Predictions of a model fitted to DFT for possibly hypothetical materials.

Within ML-r2SCAN, CaHf15O31 (P1) (at 300 K) is found to have a 4ph percentage of the scattering rate of heat-carrying modes of 4.17.
tetragonal NiAlCrO₄ (P4₁) (T = 300 K) was studied in ML-r2SCAN+U, where its 4ph percentage of the scattering rate of heat-carrying modes equals 1.97.
monoclinic BeSiAsP (P2₁/c) (T = 300 K) was studied in ML-r2SCAN, where its 4ph percentage of the scattering rate of heat-carrying modes equals 5.26.
Within ML-r2SCAN+rVV10, hexagonal NaSrP (P6̄m2) (T = 300 K) is found to have a 4ph percentage of the scattering rate of heat-carrying modes of 9.9.
cubic BaSrAgP (F4̄3m) (T = 300 K) was studied in ML-r2SCAN+rVV10, where its 4ph percentage of the scattering rate of heat-carrying modes equals 12.2.
monoclinic NaSr₇Sb₃Se₃O₂₁ (P2₁/c) (T = 300 K) was studied in ML-r2SCAN, where its 4ph percentage of the scattering rate of heat-carrying modes equals 16.3.
triclinic Ga₁₃As₅O₃₂ (P1̄) (T = 300 K) was studied in ML-r2SCAN+rVV10, where its 4ph percentage of the scattering rate of heat-carrying modes equals 5.43.
Cs2Se3 (R-3m) (at 300 K) was studied in ML-r2SCAN+rVV10, where its 4ph percentage of the scattering rate of heat-carrying modes equals 13.5.
Within ML-r2SCAN+rVV10, vacancy-ordered double perovskite Rb₂TiBr₆ (T = 300 K) is found to have a 4ph percentage of the scattering rate of heat-carrying modes of 25.8.
Within ML-r2SCAN, hexagonal Sr₂Nb₃Tl₇O₁₄ (P6₃) (T = 300 K) is found to have a 4ph percentage of the scattering rate of heat-carrying modes of 20.1.
RbSnP (P63mc) (at 300 K) was studied in ML-r2SCAN+rVV10, where its 4ph percentage of the scattering rate of heat-carrying modes equals 14.0.
BeGeAsP (I212121) (at 300 K) was studied in ML-r2SCAN, where its 4ph percentage of the scattering rate of heat-carrying modes equals 4.84.
monoclinic NiZrO₄ (C2/m) (T = 300 K) was studied in ML-r2SCAN+U, where its 4ph percentage of the scattering rate of heat-carrying modes equals 5.16.
Within ML-r2SCAN+U, K3Ni(CO3)(PO4) (P21/m) (at 300 K) is found to have a 4ph percentage of the scattering rate of heat-carrying modes of 22.7.
Within ML-r2SCAN+rVV10, CaBi2O4 (C2/m) (at 300 K) is found to have a 4ph percentage of the scattering rate of heat-carrying modes of 9.5.
Within ML-r2SCAN+U+rVV10, rhombohedral Mn₃Tl₄CuSb₂Cl₁₈ (R3) (T = 300 K) is found to have a 4ph percentage of the scattering rate of heat-carrying modes of 19.1.